## ScAlRu6 (space group Amm2)
ML-r2SCAN meta-GGA results
ΘD: 423 K

## La3AuGa8 (space group R3m)
ML-r2SCAN meta-GGA results
ΘD: 237 K

## BiNi2Au5O12 (space group Cm)
ML-r²SCAN+U results
ΘD: 265 K

## Ca2In3Sn (space group Pmm2)
ML-r2SCAN meta-GGA results
ΘD: 172 K

## AgSbTe (space group C2/m)
ML-r²SCAN+rVV10 results
ΘD: 155 K

## Sr2Pd3Si (space group R-3m)
ML-r2SCAN meta-GGA results
ΘD: 237 K

## CoP3O9 (space group P-1)
ML-r2SCAN meta-GGA results
ΘD: 456 K

## Sr2Mn4V6Cu12O33 (space group P-3c1)
ML-r²SCAN+U results
ΘD: 436 K

## Zr2ScTe4 (space group C2/m)
ML-r²SCAN+rVV10 results
ΘD: 257 K

## Gd9Al6Co2Ir2 (space group P-4m2)
ML-r2SCAN meta-GGA results
ΘD: 261 K

## KNb4C2Te4 (space group P2/m)
ML-r2SCAN meta-GGA results
ΘD: 239 K

## Ni2As (space group P4/nmm)
ML-r2SCAN meta-GGA results
ΘD: 286 K